Approximate values from a learned model for possibly hypothetical materials (not calculations).

ML-DFT (r2SCAN) gives Rb3TlO3 in P21/c an effective mass of holes of 15.9 m0. ML-DFT (r2SCAN) predicts that K5AuSb2 in P21 has an effective mass of holes of 3.8 m0. ML-r²SCAN+rVV10 gives Cs2NaNpS4 in P2/m a me* of 6.3 m0. ML-GW (G0W0 from r²SCAN) predicts that Tl3Bi2SbSe6 in C2/m has an estimated band gap of 0.58 eV.